Machine-learning estimates, not calculations

At the ML-HSE06 level, Al on Si's site next to interstitial Li in α-quartz SiO2 shows a binding energy (positive if they attract) (Al_Si(-1) + Li_i(+1) → Al_Si–Li_i(0)) of 1.28 eV.
According to ML-HSE06, a Co atom at an interstitial site beside a Cl interstitial in monoclinic Ga2O3 has a Fermi-level-dependent binding energy at the host's own trapped hole's level of -0.55 eV.
At the ML-HSE06 level, a complex of substitutional calcium on the gallium sublattice and a V_Ga vacancy in zinc-blende GaP shows a binding energy (positive if they attract) (Ca_Ga(-1) + v_Ga(0) → Ca_Ga–v_Ga(-1)) of 0.72 eV.
According to ML-HSE06, a complex of a B_Cd substitution and substitutional barium on the cadmium sublattice in zinc-blende CdTe [F-43m] has an association energy for B_Cd(+1) + Ba_Cd(0) → B_Cd–Ba_Cd(+1) of 0.34 eV.
At the ML-estimated HSE06 level, tungsten at a silicon site next to an oxygen vacancy in HfSiO4 [I41/amd] shows a binding energy (positive if they attract) (between neutral defects) of 1.58 eV.
At the ML-predicted HSE06 level, one As atom in place of a host N atom directly beside Sc on the Al sublattice in wurtzite AlN [P63mc] shows an energy lowering upon pairing, As_N(+3) + Sc_Al(0) → As_N–Sc_Al(+3) of 0.58 eV.
At the estimated HSE06 level, Nb at a Ti site paired with a Cr atom at an interstitial site in rutile TiO2 shows a neutral complex dissociation energy of 0.21 eV.
According to ML-estimated HSE06, a single Be atom replacing B next to Mo substituting for B in cubic BN has an energy gain upon Be_B(-1) + Mo_B(-1) → Be_B–Mo_B(-2) of -0.36 eV.
At the ML-predicted HSE06 level, Al on Ge's site next to In on Ge's site in diamond-cubic Ge [Fd-3m] shows a E_B (neutral) of -0.12 eV.
At the surrogate HSE06 level, the Ge_Si-Li_i pair in 4H-SiC shows a binding energy associated with Ge_Si(0) + Li_i(+1) → Ge_Si–Li_i(+1) of 0.12 eV.
According to ML-HSE06, C occupying one Zr site directly beside In at a site normally held by Zr in monoclinic ZrO2 has a binding energy for all-neutral constituents of 0.91 eV.
According to ML-HSE06, the first-neighbour pair formed by a single Ca atom replacing Hf and the La_Hf substitutional defect in HfZrO4 [Pc] (an ordered alloy) has a binding energy of the pair in charge state 0 of 0.62 eV.
At the ML-HSE06 level, a nearest-neighbor pair of substitutional Hf on the Al sublattice and C replacing an Al atom in θ-Al2O3 shows a binding energy (positive if they attract) (C_Al(-2) + Hf_Al(-1) → C_Al–Hf_Al(-3)) of 2.06 eV.
At the ML-predicted HSE06 level, calcium in place of one indium atom next to substitutional gallium on the indium sublattice in bixbyite In2O3 shows a binding energy associated with Ca_In(-1) + Ga_In(0) → Ca_In–Ga_In(-1) of 0.07 eV.
According to estimated HSE06, Zn on Sr's site next to a vacancy of Ti in tetragonal SrTiO3 has a binding energy of the complex formed via Zn_Sr(0) + v_Ti(-4) → Zn_Sr–v_Ti(-4) of 0.26 eV.
According to ML-predicted HSE06, a complex of substitutional P on the N sublattice and an O_i interstitial in wurtzite GaN has a pair binding energy (P_N(+1) + O_i(+1) → P_N–O_i(+2)) of 1.71 eV.